Estimated by a model fitted to DFT

formula  symmetry  case  method  result
InGaZnO4  P2/m  B on In's site next to N on O's site, an ordered alloy  ML-estimated HSE06  Eb for B_In⁰ + N_O⁺³ ⇌ (B_In-N_O)⁺³ (positive means attraction) 2.08 eV
HfZrO4  Pc  W on Hf's site next to a vacancy of Hf, an ordered alloy  ML-HSE06  Eb for n-type limit, EF = Ec (positive means attraction) -1.49 eV
monoclinic HfO₂  No. 14  (Nᵢ + Feᵢ) complex  ML-estimated HSE06  Eb for n-type limit, EF = Ec (positive means attraction) 0.16 eV
cubic Sc2O3  Ia-3  Mg on Sc's site next to a vacancy of O  ML-HSE06  Eb for neutral defects (positive means attraction) 3.97 eV